README: all listed values are machine-learned estimates of what the stated method would give and should not be cited as calculations or measurements. Some random noise has been added.

The ML-DFT-HSE06 data give the binding energy E<sub>b</sub> for neutral pair from neutral constituents (positive if bound) for Pt on Si's site next to W on Si's site in diamond cubic Si (Fd-3m) as 0.7 eV.
The ML-r2SCAN+rVV10 data give the interfacial work of separation (both surfaces relaxed, impurity retained by the one that binds it more strongly) for the ruthenium (0001)/lanthanum oxyorthosilicate (1̄01) (X1 oxyorthosilicate structure) interface with 6.9 chlorine atoms per square nanometre (remark: this method failed a lab check: a work of adhesion's change between two substrates) as about 0.7 J/m².
The film-substrate work of separation (including relaxation, with the impurity remaining on the surface where it is more stable) that ML-DFT-r2SCAN assigns to rhodium (001) in contact with dititanium nitride (111) (anti-rutile structure) across an interface containing fluorine at 14.0 atoms per nm² (remark: not checked against measurements) is 0.4 J/m².
Entry for carbon at an interstitial site where trimolybdenum silicide (A15) meets silicon (111) (remark: an idealized interface): ML-DFT-r2SCAN bulk-to-interface segregation energy = -1.7 eV.
ML-DFT-r2SCAN | gallium substituting for Si at the interface of Er₃Si₅ on silicon (110) (remark: an idealized interface) | solute segregation energy (energy with the dopant at its preferred interface site less that with it in the semiconductor) | -0.8 eV
For a system consisting of a gallium vacancy defect complexed with lithium on the gallium site in GaP, the ML-DFT-HSE06 E_bind (neutral defects, energy released on pairing) is about 0.7 eV.
Question: For the selenium–molybdenum complex (Se_P–Mo_i) in InP, what is the E_bind (neutral defects, positive if bound) in ML-DFT-HSE06? Answer: about -0.35 eV.
[ML-DFT-r2SCAN] The segregation energy per atom (most stable interface position minus a position inside the semiconductor) for a substitutional sulfur atom located at the SiGe (100)/calcium boundary (remark: an idealized interface) is about -3.6 eV.
The ML-DFT-HSE06 functional places the E_b (neutral defects, isolated defects minus complex) for Cl on As's site next to interstitial W in CuAu-I ordered InGaAs2 (P-4m2, an ordered alloy) at about 1.1 eV.
With the ML-DFT-r2SCAN functional, the work of separation for an interface holding 1/3 ML of hydrogen between aluminum (001) and gallium oxide (010) (β-gallia structure) (remark: not checked against measurements) works out to 1.4 J/m².
We consider substitutional indium in the interfacial region of rhodium (fcc)/silicon (100) (remark: an idealized interface), for which the ML-DFT-r2SCAN segregation energy per atom (most stable interface position minus a position inside the semiconductor) is -1.32 eV.
For chromium (110) deposited over 3.0e14 atoms/cm² of magnesium on Zr-terminated strontium zirconate (101) (orthorhombic perovskite structure) (remark: this method failed a lab check: a work of adhesion's change between two substrates), we find the ML-r2SCAN+rVV10 work of separation (relaxed separated slabs minus the joined interface, per unit area, with the impurity on its preferred side) to be about 2.00 J/m².
Question: For the interface between silver (111) and TiSi-terminated pentatitanium trisilicide (101̄1) (Mn5Si3 structure) containing 6.6 atoms of oxygen per square nanometre (remark: this method has passed no lab check, and failed one on pairs that react), what is the work of separation in ML-r2SCAN+rVV10? Answer: 1.2 J/m².
Evaluating the association energy (neutral pair from neutral constituents, positive if bound) for the F–La complex (F_Si–La_Si) in diamond cubic silicon with ML-DFT-HSE06 gives 3.9 eV.
The value we adopt for the ML-DFT-HSE06 pairing energy (neutral pair from neutral constituents, energy cost of separating the pair) of the Co–La complex (Co_i–La_B) in cubic BAs (F-43m) is 1.5 eV.
